Estimates, from a fitted model

For each compound: ML-estimated highest phonon frequency [cm^-1]; ML-estimated Debye temperature Θ_D [K]; ML-estimated formation enthalpy [eV/atom]
Cs₂TeF₆ (Fm-3m, No. 225) = 530, 147, -2.56
Ga₄Al₉Yb₃C₁₂ = 850, 532, -0.32
Pnnm C0.4Al0.6 = 820, 815, -0.29
SbF₅ = 750, 234, -2.26
PdTl₂F₄ = 480, 156, -1.73
Si₆Cl₄O₂ (P2₁/c, No. 14) = 870, 283, -1.10
Ba0.72Sr0.28MoO4 = 900, 307, -2.67
Pb2S(CoS4) = 420, 202, -0.38
MoCoRb₄C₈N₈Cl₃ = 1900, 212, -0.39
Rh₂Sn₆Tb₆Se₃S₂₁ = 360, 250, -1.23
Eu₂GeO₄ = 680, 332, -2.87
KSeCP₀.₂N₀.₈ = 1900, 170, -0.36
Li6Mg3Sn4Se14 = 370, 221, -1.00
Er₂C₀.₀₆Si₁.₉₄O₇ = 1100, 491, -3.56
SeF = 470, 148, -0.97
Li3GdBr6 = 250, 188, -1.95
Be₄BaB₂C₄ = 1200, 827, -0.28
InDyO₃ = 620, 406, -2.92
AgLiF₃ = 530, 307, -1.96
Cu₁₂Zn₂Ta₆O₂₉ = 810, 385, -1.85
Rb₂SiCl₆ = 470, 168, -1.86
TiCa₂O₅ = 780, 565, -3.18
AlCsOF₄ = 880, 257, -3.06
Ba3MgV2O9 = 860, 404, -3.07
K₄O₆ = 920, 283, -1.09
Ga1.66Fe0.34O3 = 750, 566, -2.13
CaBa₂SO₆ = 950, 434, -2.81
P₂S₅ (R3c, No. 161) = 640, 196, -0.25
CsNbGe₃O₉ = 990, 375, -2.20
Ta2FeS5 = 410, 279, -1.03
NiGd₂O₄ = 680, 378, -3.02
Eu2Li0.6Cu0.4O4 = 610, 366, -2.90